# Neural-network predictions for possibly hypothetical materials (not simulated directly)

Ca3GaO (Pm-3m) by ML-r2SCAN meta-GGA => Im ε_inter at ħω = 5 eV 4.24
La2Ag2Te5Au2Se4 (I-42m) by ML-r²SCAN+rVV10 => Im ε_inter at ħω = 5 eV 7.85
Sc3Pd2Au (P4/mmm) by ML-r2SCAN meta-GGA => Im ε_inter at ħω = 5 eV 12.0
Ru5ZnGa6 (Immm) by ML-r2SCAN meta-GGA => Im ε_inter at ħω = 5 eV 8.09
Ti4V3CdCo12Sn4 (P-6m2) by ML-r2SCAN meta-GGA => Im ε_inter at ħω = 5 eV 8.31
Al4VZnInCu (P4mm) by ML-r2SCAN meta-GGA => Im ε_inter at ħω = 5 eV 7.71
Zn2Fe6CuPd4Rh9 (P4/nmm) by ML-r2SCAN meta-GGA => Im ε_inter at ħω = 5 eV 5.84
Y4CaAl (P21/m) by ML-r2SCAN meta-GGA => Im ε_inter at ħω = 5 eV 4.24
ordered CoSn0.25Ge0.75As (Pmn2_1) by ML-r2SCAN meta-GGA => Im ε_inter at ħω = 5 eV 13.9
Ra2CuNiAs2 (R-3m) by ML-r2SCAN meta-GGA => Im ε_inter at ħω = 5 eV 6.72
Ca2Ni3ZnAs4 (P-4m2) by ML-r2SCAN meta-GGA => Im ε_inter at ħω = 5 eV 8.9
Sr3ScCe2As6 (C2/m) by ML-r²SCAN+rVV10 => Im ε_inter at ħω = 5 eV 7.87
ZrNiB4 (Pbam) by ML-r2SCAN meta-GGA => Im ε_inter at ħω = 5 eV 9.5
LaCrMoS2O3 (Pm) by ML-r2SCAN meta-GGA => Im ε_inter at ħω = 5 eV 6.34
Mg3Cu3Au4 (R-3) by ML-r2SCAN meta-GGA => Im ε_inter at ħω = 5 eV 4.18
Ba3Ir4In2 (C2/m) by ML-r2SCAN meta-GGA => Im ε_inter at ħω = 5 eV 5.46